Surrogate-model predictions

| Formula | Method | Remark | Work of separation [J/m²] |
|---|---|---|---|
| rhombohedral ZnGeO₃(0001) deposited on orthorhombic MgB₄(100) | estimated r2SCAN+rVV10 | - | 1.4 |
| cubic BeSe(111)A deposited on hexagonal SrCuAs(0001) | estimated r2SCAN+rVV10 | - | 0.8 |
| Pm-3m PrHg(110) on P21/c Ca3WO6(010) | estimated r2SCAN+rVV10 | this method failed a lab check: work of separation | 1.6 |
| antiperovskite K₃OI(110) deposited on triclinic HfZrO₄(001) [baddeleyite (001)] | estimated r2SCAN+rVV10 | - | 0.4 |
| tetragonal Rb₂HgO₂(101) deposited on hexagonal MgTe(112̄0) | estimated r2SCAN+rVV10 | - | 0.6 |
| TiC(110)–Sn(100) interface | estimated r2SCAN+rVV10 | this method has passed no lab check, and failed one on pairs that react | 2.5 |
| B2 VTc(110) deposited on hexagonal TiB₂(101̄2) | estimated r2SCAN+rVV10 | - | 5.1 |
| CoSi₂(110)–Na(110) interface | estimated r2SCAN+rVV10 | this method has passed no lab check, and failed one on pairs that react | 1.5 |